Estimates from a network trained on simulations for possibly hypothetical materials:

ML-r²SCAN predicts that a Ta3Mn gate on HfO2 (remark: a learned potential made the glass) has a unrelaxed work of separation of 3.3 J/m².
ML-r²SCAN gives a W3Au gate on Al2O3, with 7 interfacial O atoms per nm² (remark: a learned potential made the glass) a unrelaxed work of separation of 1.9 J/m².
ML-r²SCAN gives a MgNi gate on ZrO2 (remark: a learned potential made the glass) a unrelaxed work of separation of 2.1 J/m².
ML-r²SCAN gives a crystalline SnC gate on ZrO2 (remark: a learned potential made the glass) a unrelaxed work of separation of 1.5 J/m².
ML-r²SCAN gives a HfMg gate on HfO2 (remark: a learned potential made the glass) a unrelaxed work of separation of 2.4 J/m².
ML-r²SCAN gives a crystalline NbAlN2 gate on SiO2 (remark: a learned potential made the glass) a unrelaxed work of separation of 1.8 J/m².
ML-r²SCAN gives a ReSr gate on ZrO2 (remark: a learned potential made the glass) a unrelaxed work of separation of 2.7 J/m².
ML-r²SCAN gives Cr3Mg on amorphous SiO2 (remark: a learned potential made the glass) a unrelaxed work of separation of 1.4 J/m².
ML-r²SCAN predicts that a WSi gate on Al2O3, with 7 interfacial O atoms per nm² (remark: a learned potential made the glass) has a unrelaxed work of separation of 1.9 J/m².
ML-r²SCAN gives a Ti3Nb gate on Al2O3 (remark: a learned potential made the glass) a unrelaxed work of separation of 3.9 J/m².
ML-r²SCAN gives a V3Nb gate on HfO2 (remark: a learned potential made the glass) a unrelaxed work of separation of 3.5 J/m².
ML-r²SCAN gives a Ni3La gate on HfSiO4 (remark: a learned potential made the glass) a unrelaxed work of separation of 1.7 J/m².
ML-r²SCAN predicts that crystalline TaBe on amorphous ZrO2 with 4.5 O/nm² between them (remark: a learned potential made the glass) has a unrelaxed work of separation of 3.5 J/m².
ML-r²SCAN predicts that a Ru3Be gate on ZrO2 (remark: a learned potential made the glass) has a unrelaxed work of separation of 2.5 J/m².
ML-r²SCAN predicts that a largely disordered Ta3Ca gate on HfO2, with 2 interfacial O atoms per nm² (remark: a learned potential made the glass) has a unrelaxed work of separation of 3.7 J/m².
ML-r²SCAN predicts that an Al3Pb gate on HfSiO4 (remark: a learned potential made the glass) has a unrelaxed work of separation of 0.7 J/m².